Estimates from a network trained on simulations for possibly hypothetical materials.

With ML-r2SCAN meta-GGA, we obtain for a dilute W solute in Sc (P6$_3$/mmc) a heat of solution from its element of 1.3 eV.
With ML-r2SCAN meta-GGA, we obtain for the H impurity in Co at T = 900 K a free energy of segregation to grain boundaries of -0.2 eV.